compound  symmetry  system  theory  remark  result
BeHg$_{2}$Te$_{3}$  Cc, #9  -  ML-r²SCAN+rVV10  -  mean κ$_{lat}$ at room temperature with no phonon–isotope scattering (r2SCAN phonon BTE) 0.68 W m-1 K-1
ordered Na$_{0.5}$Li$_{1.5}$PtBr$_{6}$O$_{18}$  P6$_{3}$mc, #186  O vacancy ($\mathrm{V_{O}}$)  ML-r²SCAN with HSE06 band edges  further charges may be stable  (+1/0) donor level above the valence band 1.32 eV
Ir(001) on LaAlO3(10−10) (rhombohedral perovskite structure)  -  -  ML-r²SCAN+rVV10 with HSE06 band edges  -  electron injection barrier 2.57 eV
GeAsO  Pnma, #62  $\mathrm{V_{O}}$ migration, path: the easiest  ML-r²SCAN on a learned potential's paths  -  migration barrier 0.89 eV
WScYBa$_{3}$O$_{9}$  P$\bar{1}$, #2  -  ML-r2SCAN  -  shear modulus 74 GPa
PuAg$_{2}$Cl$_{5}$  Pnma, #62  -  ML-r²SCAN+rVV10  -  heat of formation -1.54 eV atom⁻¹
bilayer V$_{2}$SrS$_{6}$  -  -  ML-r²SCAN+rVV10  this method failed a lab check  work of adhesion (W$_{ad}$) 0.312 J/m2
GaZr$_{2}$Te  Cmcm, #63  -  ML-r2SCAN  -  predicted energy gap 0.00 eV
Mo$_{8}$BiNbSc$_{2}$(111) surface  F$\bar{4}$3m, #216  -  ML-r2SCAN  -  WF 3.74 eV
BaBAl2As3Se  R3m  -  ML-r2SCAN  -  ε$_{∞}$ (r2SCAN) 8.0
PuFr$_{2}$O$_{4}$  I4/mmm, #139  -  ML-r²SCAN and HSE06  -  ε$_{inf}$ 3.88
a-Ga$_{0.71}$La$_{0.29}$O$_{0.64}$N$_{0.57}$  -  -  ML-r²SCAN with HSE06's shift  a learned potential made the glass; this method failed a lab check  predicted E$_{Tauc}$ 3.06 eV
O in Cu at 500 K  -  -  ML-r2SCAN  -  free energy of grain boundary segregation -0.87 eV
Y3Ag3Pd5Au2  P-3m1  neutral Au vacancy, Au-rich  ML-r2SCAN  -  formation energy E$_{f}$ 1.31 eV
CuSe (copper monoselenide)  P6$_{3}$/mmc, #194  (21$\bar{3}$0) facet  ML-r2SCAN  -  WF 5.30 eV
Bi(0001) on ZnO(11$\bar{2}$0) (wurtzite structure)  -  -  ML-r²SCAN+rVV10  this method failed a lab check  separation work 0.55 J/m2